These calculated values have been blurred a little, so none is exact

approximate HSE06 predicts that a N–Ta defect pair (N_{O}–Ta_{Hf}) in o-HfO2 (Pca21) has a transition level above valence band (+3/+2) of 1.71 eV.

approximate HSE06 predicts that a Ga–C defect pair (Ga_{Si}–C_{i}) in 4H-SiC (P63mc) (remark: at or just beyond a band edge in HSE06) has a transition level below conduction band (+3/+1) of 3.35 eV.

approximate HSE06 gives a B–Si defect pair (B_{Al}–Si_{Al}) in AlN a transition level above valence band (+1/0) of 5.12 eV.

approximate HSE06 predicts that Sn on Si's site next to interstitial Li in α-quartz SiO2 (P3221) has a binding energy (positive if they attract) (between neutral defects) of 2.88 eV.

approximate HSE06 gives an Al–Li defect pair (Al_{Zn}–Li_{Zn}) in InGaZnO4 (P2/m) (ordered alloy structure) a binding energy (positive if they attract) (Fermi level at the conduction band's bottom) of 0.82 eV.

approximate HSE06 gives interstitial C next to interstitial H in diamond cubic Si (Fd-3m) a transition level above valence band (0/-1) of 0.81 eV.

approximate HSE06 predicts that Si on Ga's site next to Zr on Ga's site in β-Ga2O3 (C2/m) has a binding energy (positive if they attract) (between neutral defects) of 0.24 eV.

approximate HSE06 gives W on Hf's site next to interstitial H in HfZrO4 (Pc) (an ordered alloy) a transition level above valence band (+2/+1) of 3.45 eV.

approximate HSE06 gives an O–Zn defect pair (O_{P}–Zn_{Ga}) in GaP a binding energy (positive if they attract) (O_P(-1) + Zn_Ga(-1) → O_P–Zn_Ga(-2)) of -0.52 eV.

approximate HSE06 gives a Hf–N defect pair (Hf_{Al}–N_{O}) in theta-Al2O3 a transition level below conduction band (-1/-2) of 0.44 eV.

approximate HSE06 gives a Mg–H defect pair (Mg_{Ti}–H_{i}) in anatase TiO2 (I41/amd) a binding energy (positive if they attract) (Fermi level at the conduction band's bottom) of 0.74 eV.